# Machine-learning estimates for known or invented materials (not simulated directly)

hexagonal BaAgP(10-10) covered by rhombohedral GeSb₂Te₄(0001) by ML-r2SCAN+rVV10 with HSE06 band edges -> valence band offset ΔE_v (positive if lower in the substrate) -0.48 eV
orthorhombic PbZrO₃(001) covered by rhombohedral LaAlO₃(10-14) by ML-r2SCAN+rVV10 with HSE06 band edges -> valence band offset ΔE_v (positive if lower in the substrate) -0.95 eV
4H SiC(0001)A on F-43m InP(100) by ML-r2SCAN+rVV10 with HSE06 band edges -> valence band offset ΔE_v (positive if lower in the substrate) -0.72 eV
monoclinic Ga₂O₃(100) covered by TiO₂(100) (P4₂/mnm), coincidence cell 2 by ML-r2SCAN+rVV10 with HSE06 band edges -> valence band offset ΔE_v (positive if lower in the substrate) 0.36 eV
Pnnm FeAs2(101) on Ia-3 Y2O3(110) by ML-r2SCAN+rVV10 with HSE06 band edges -> valence band offset ΔE_v (positive if lower in the substrate) 2.82 eV
P63cm GdInO3(10-10) on R3m MoS2(0001) by ML-r2SCAN+rVV10 with HSE06 band edges (remark: 4f levels left out) -> valence band offset ΔE_v (positive if lower in the substrate) -0.61 eV
P-31m CdAs2O6(10-12) on Cmc21 Si2N2O(110) by ML-r2SCAN+rVV10 with HSE06 band edges -> valence band offset ΔE_v (positive if lower in the substrate) -1.45 eV
tetragonal LuPO₄(100) covered by cubic CdS(100) by ML-r2SCAN+rVV10 with HSE06 band edges -> valence band offset ΔE_v (positive if lower in the substrate) 2.83 eV